Estimates, from a fitted model

# ML-estimated band gap [electron volts]; ML-estimated volume per atom [Å³]; ML-estimated Debye temperature [K]; ML-estimated incompressibility [GPa]; ML-estimated formation enthalpy [eV/atom]
Cd0.79Cu0.21S, 1.85 23.2 225 61 -0.66
In0.53B0.037Ga0.333Al0.1As (F-43m, #216), 0.91 24.8 279 69 -0.32
Cs1.98K0.02TeI6, 1.51 44.4 105 12.9 -0.9
HoAlAsH5O7, 5.30 9.85 442 71 -2.0
NbAg3O4, 2.18 14.44 197 85 -1.3
In2S4Ge, 1.86 22.7 242 42.5 -0.60
Ca3Ga2P4, 1.64 22.4 369 60 -1.0
Gd3Te2O10, 4.21 13.48 381 135 -2.6